Task: estimate the ML-HSE06 result for RbCdAlSe3 (space group C2/c).
Answer: estimated VBM–CBM gap 2.81 eV

Q: What does ML-r2SCAN give for Cs3Na2ScF9 (space group P-3m1)?
A: The enthalpy of formation is -3.15 eV/atom.

Q: What does ML-r2SCAN+rVV10 give for amorphous Hf–Te–Se–S (27 at.% Hf, 45 at.% Te, 24 at.% Se and 4 at.% S) (remark: a learned potential made the glass)?
A: The mass density (ρ) is 6.93 g/cm3.

Q: What does ML-r2SCAN give for Ca3Hf2K2O10Si (space group No. 2)?
A: The high-frequency dielectric constant is 3.25.

Q: What does ML-r2SCAN give for Ag7AsBi7Co14Y35 (space group No. 140) (remark: without LO-TO splitting)?
A: The top zone-centre optical mode is 240 cm^-1.

Q: What does ML-r2SCAN+rVV10 give for amorphous P0.49Te0.29Al0.22Ox (remark: a learned potential made the glass)?
A: The mass density (ρ) is 3.61 g/cm3.

Q: What does ML-r2SCAN give for a (0001)-oriented Sb3Y4 surface (space group No. 166)?
A: The surface formation energy is 0.79 J/m^2.

Task: estimate the ML-r2SCAN result for AuNPdY (space group No. 129).
Answer: ωp 4.09 eV

Q: What does ML-r2SCAN+rVV10 give for ytterbium(III) bromide (YbBr3) (space group No. 11) (300 K)?
A: The lattice thermal conductivity without isotope scattering is 1.35 W/m-K.

Q: What does ML-r2SCAN+rVV10 give for Br7Ge2KNa2 (space group No. 44)?
A: The electron effective mass m* is 0.29 m₀.

Task: estimate the ML-HSE06 + SOC result for the Ge0.34375Si0.65625–Ge0.53125Si0.46875 heterointerface, strained to Ge (110) (remark: this method failed a lab check).
Answer: band offset VBM(first layer) − VBM(second layer) -0.09 eV

Q: What does ML-HSE06 give for amorphous Ta0.69Al0.29La0.02Ox (remark: a learned potential made the glass)?
A: The estimated Eg (with band tails) is 4.74 eV.